Output of a DFT surrogate for known or invented materials (not first-principles results)

ML-r2SCAN gives KSr3Ta4O12 (P-3m1) a bulk modulus K of 195 GPa.